Within ML-DFT (r2SCAN), tetragonal MgAgTlF6 (No. 102) is found to have a hole eff. mass of 7 m₀.
Within ML-r2SCAN+U, tetragonal CoCa2RaO5 (No. 140) is found to have a hole eff. mass of 3 m₀.
Within ML-r2SCAN+U, tetragonal Ti15SiO32 (No. 119) is found to have a hole eff. mass of 4 m₀.
trigonal LuCaIO6 (No. 163) was studied in ML-DFT (r2SCAN), where its hole eff. mass equals 7 m₀.
orthorhombic Fe4Cr6Mg5O20 (No. 59) was studied in ML-r2SCAN+U, where its hole eff. mass equals 12 m₀.
Within ML-DFT (r2SCAN), pyrochlore Pd2Gd2O7 is found to have a hole eff. mass of 2.2 m₀.
Within ML-r2SCAN+rVV10, C24H24O2S6 (P-1) is found to have a hole eff. mass of 6 m₀.
monoclinic ordered Li2Al0.5Ga0.5Ni3O6 (No. 5) was studied in ML-r2SCAN+U, where its hole eff. mass equals 2.9 m₀.
YbTaO4 (I41/amd) was studied in ML-DFT (r2SCAN), where its hole eff. mass equals 7 m₀.
triclinic UCe3Rb3CsTe2Se6 (No. 2) was studied in ML-r2SCAN+rVV10, where its hole eff. mass equals 25 m₀.
Within ML-r2SCAN+rVV10, monoclinic C19F19NO (No. 9) is found to have a hole eff. mass of 14 m₀.
trigonal ScSrLiF6 (No. 163) was studied in ML-DFT (r2SCAN), where its hole eff. mass equals 17 m₀.
Within ML-r2SCAN+U, rhombohedral CoHfB2O6 (No. 148) is found to have a hole eff. mass of 6 m₀.
Within ML-DFT (r2SCAN), orthorhombic Al5FrS8 (No. 44) is found to have a hole eff. mass of 1.7 m₀.
Within ML-r2SCAN+U, monoclinic WNiPb2O6 (No. 12) is found to have a hole eff. mass of 1.6 m₀.
Within ML-r2SCAN+rVV10, C13H9ClN2 (P-1) is found to have a hole eff. mass of 7 m₀.